Surrogate-model predictions

formula, space group, system, method, remark, result
monoclinic ZrO2, -, 1NN complex of one Hf atom in place of a host Zr atom with the P_O substitutional defect, surrogate HSE06, shallow levels aren't counted, E(+5/+3) − E_VBM 2.22 eV
alpha-Al2O3, R-3c, In_Al-Ti_Al complex, ML-HSE06, shallow levels aren't counted, transition level below conduction band (+1/0) 4.04 eV